Surrogate-model predictions

At the ML-HSE06 level, the In_Si-Na_Si pair in Si2N2O (Cmc21) shows an energy released by the reaction In_Si(-1) + Na_Si(-2) → In_Si–Na_Si(-3) of -0.79 eV.

According to surrogate HSE06, the Al_Si-Pd_Si complex in c-Si has a fixed-charge binding energy for Al_Si(-1) + Pd_Si(0) → Al_Si–Pd_Si(-1) of 0.58 eV.